Neural-network predictions for known or invented materials.

We ran ML-DFT-r2SCAN on tetragonal scandium tantalum titanium nitride (Sc3TaTi2N6) [P4/mmm] and found that its elastic constant (C11) is 516 GPa.
We ran ML-DFT-r2SCAN on HfFeIrAl [F-43m] and found that its elastic constant (C11) is 386 GPa.
We ran ML-r²SCAN+U on rhombohedral SrNiTeO6 [R3] and found that its elastic constant (C11) is 236 GPa.
When orthorhombic LaGePtO5 [Pmm2] is calculated with ML-r²SCAN+U, the elastic constant (C11) is 208 GPa.